# Surrogate-model predictions (not first-principles results)

compound & symmetry & theory & refractive index n (λ → ∞) \\
\hline
Al2PN & C2/c & ML-r2SCAN shifted to the HSE06 gap & 2.59 \\
LiTl$_{2}$InF$_{6}$ & Fm$\bar{3}$m & ML-r2SCAN shifted to the HSE06 gap & 1.78 \\
O$_{14}$H$_{10}$Br$_{2}$CuN$_{4}$ & P2$_{1}$/c & ML-r2SCAN+rVV10 shifted to the HSE06 gap & 1.65 \\
Ba$_{3}$La$_{2}$Sb$_{4}$ & P$\bar{1}$ & ML-r2SCAN+rVV10 shifted to the HSE06 gap & 3.38 \\
CaGa$_{4}$Sb$_{4}$S & R3m & ML-r2SCAN+rVV10 shifted to the HSE06 gap & 3.39 \\
PbMn$_{2}$F$_{6}$ & C2/m & ML-r2SCAN+rVV10 shifted to the HSE06 gap & 1.591 \\
Ca$_{5}$U$_{5}$Ni$_{2}$Hg$_{3}$O$_{25}$ & C2/c & ML-r2SCAN shifted to the HSE06 gap+SOC & 2.10 \\
RbMgF$_{3}$ & R3m & ML-r2SCAN+U shifted to the HSE06 gap & 1.458 \\
RbLiMnSe$_{2}$ & I$\bar{4}$m2 & ML-r2SCAN shifted to the HSE06 gap & 2.12 \\
Mn$_{3}$(SO$_{4}$)$_{2}$ & P2$_{1}$/c & ML-r2SCAN+U shifted to the HSE06 gap & 1.71 \\
C14H14Cu2S2N4 & C2/c & ML-r2SCAN+rVV10 shifted to the HSE06 gap & 1.99 \\
YTeF & P4/nmm & ML-r2SCAN shifted to the HSE06 gap & 2.73 \\
Na$_{2}$EuGeO$_{4}$ & Fmm2 & ML-r2SCAN shifted to the HSE06 gap & 1.81 \\
Si$_{13}$H$_{12}$F$_{2}$FeN$_{3}$O$_{3}$ & P$\bar{1}$ & ML-r2SCAN+rVV10 shifted to the HSE06 gap & 1.97 \\
CsCa$_{2}$Cr$_{2}$H$_{11}$ & I4/mmm & ML-r2SCAN shifted to the HSE06 gap & 1.84 \\
BaSrAsH & R3m & ML-r2SCAN+rVV10 shifted to the HSE06 gap & 2.60 \\
Ba4 Bi1 S15 Sc1 Ti4 & Cmmm, no. 65 & ML-r2SCAN shifted to the HSE06 gap+SOC & 3.27 \\
BaLa$_{2}$O$_{4}$ & Cmcm & ML-r2SCAN shifted to the HSE06 gap & 1.97 \\
SrCaOS & Pbca & ML-r2SCAN shifted to the HSE06 gap & 1.97 \\
Ag$_{8}$HfGe$_{3}$Se$_{4}$S$_{8}$ & Cm & ML-r2SCAN shifted to the HSE06 gap & 2.63 \\
Bi1 Cd4 O15 Sc1 Ti4 & Cmmm, no. 65 & ML-r2SCAN shifted to the HSE06 gap & 2.33 \\
SrCa(PbO3)2 & P321 & ML-r2SCAN shifted to the HSE06 gap & 2.12 \\
Rb$_{2}$ZnPdF$_{6}$ & I4/mmm & ML-r2SCAN shifted to the HSE06 gap & 1.64 \\
Rb$_{2}$Li$_{4}$ZrHg$_{3}$S$_{8}$ & C2/m & ML-r2SCAN shifted to the HSE06 gap & 2.31 \\
Ga2TeF4 & P4/nmm & ML-r2SCAN+rVV10 shifted to the HSE06 gap & 2.06 \\
ZrW2O8 & P-3m1 & ML-r2SCAN+rVV10 shifted to the HSE06 gap & 1.95 \\
NaOH & Cmcm & ML-r2SCAN shifted to the HSE06 gap & 1.508 \\
Tl3AsS3 & R3m & ML-r2SCAN shifted to the HSE06 gap & 2.97 \\
Na$_{9}$BiP$_{4}$S$_{16}$ & P2$_{1}$2$_{1}$2 & ML-r2SCAN shifted to the HSE06 gap+SOC & 2.20 \\
Ho2CdSnO6 & P21/c & ML-r2SCAN shifted to the HSE06 gap & 1.99 \\
RbBaAsO$_{4}$ & Pnma & ML-r2SCAN shifted to the HSE06 gap & 1.70 \\
Co1 O10 Ta1 V2 W1 & P3, no. 143 & ML-r2SCAN+U shifted to the HSE06 gap & 2.40 \\